Surrogate-model predictions for real and hypothetical materials (not calculations)

ML-r2SCAN+U gives Ta3Mn6Se4O24 (R3) a hole DOS effective mass of 9.3 m₀.
ML-r2SCAN+rVV10 gives Cs2S3 (Cmc21) a hole DOS effective mass of 7.6 m₀.
ML-r²SCAN predicts that Er2(SO4)3 (Pbcn) has a hole DOS effective mass of 13.0 m₀.
ML-r²SCAN predicts that Fr4KRbHf2O2F10 (P2_1) has a hole DOS effective mass of 16.4 m₀.